We used a machine-learned model to estimate what the named method would give for every value below; these are not calculations or measurements. Some random noise has been added.

ML-r2SCAN+rVV10 | an overlayer of W(110) on B-ended CuAl2-type W2B(001) with 1.5e15 Si atoms per square centimetre at the buried interface (remark: this method has passed no lab check, and failed one on pairs that react) | work of separation | 2.9 J/m2
Density functional theory with ML-r2SCAN puts the relaxed separation energy per unit area for ZnO(10-10) (wurtzite structure) coated with Li(110), with H at 0.42 monolayer coverage at the boundary (remark: not checked against measurements) at about 1.73 J/m2.
Property: interface segregation energy (referenced to the dopant inside the semiconductor, negative if the best interface site attracts it); system: the Pt2Ge (Fe2P type)/Ge(111) heterointerface hosting Te at a site normally held by Ge (remark: an idealized interface); ML-r2SCAN value: about -1.48 eV.
In ML-HSE06, the defect-defect binding energy associated with the F_i defect adjacent to As on the Mg sublattice in MgO (remark: all defects neutral) is 5.3 eV.
Next is W at an interstitial site at the interface between YB2 and Si(111) (remark: an idealized interface), where ML-r2SCAN puts the segregation energy (energy change on moving the dopant from inside the semiconductor to its most stable interface site) at -1.1 eV.
What does ML-HSE06 give for the complex binding energy (sum of the two neutral formation energies minus that of the neutral pair) of one Zn atom in an interstitial position and a single Cl atom replacing O in adjacent positions in the Sc2O3 (Ia-3) lattice? -1.1 eV.
For N-ended MoN(11-20) (δ-MoN structure) coated with Co(0001), with 1.3e15 O atoms per square centimetre at the boundary (remark: not checked against measurements), the ML-r2SCAN work of separation (relaxed separated slabs minus the joined interface, per unit area, with the impurity on its preferred side) is about 0.1 J/m².
System: a single Bi atom replacing Si immediately neighbouring a single Sb atom replacing Ge in SiGe, ordered as zinc blende (the real alloy is random); functional: ML-HSE06; pair binding strength (energy by which the neutral pair lies below its separate neutral constituents): 0.40 eV.
Based on ML-HSE06, the binding energy for the 1NN complex of the Ni_Si substitutional defect with the Cu_Si substitutional defect in SiGe, ordered as zinc blende (the real alloy is random) (remark: all defects neutral) is estimated at about 0.7 eV.
